Values estimated by a neural network for known or invented materials.

We ran ML-r2SCAN+rVV10 with HSE06 band edges on Sn_{Sb} in Al2Sr5Sb6 in Pnma, no. 62 (remark: further charges may be stable) and found that its (0/-) thermodynamic transition level above the valence band edge is 0.2 eV.
We ran ML-DD-RSH-CAM on V_{N} in TaCa2N3 in C2/c, no. 15 (remark: further charges may be stable) and found that its (0/-) thermodynamic transition level above the valence band edge is 3.4 eV.